ML-r2SCAN, quasi-harmonic to first order gives trigonal Ir₂Ti₅Ta₂N₅ in P-3m1, #164 an average linear CTE at room temperature (r2SCAN) of 7.2 ×10⁻⁶ K⁻¹.
ML-DFT (r2SCAN) predicts that Ti13Al8Si6B12 in P3 has an average linear thermal expansivity at room temperature of 7.9 ×10⁻⁶ K⁻¹.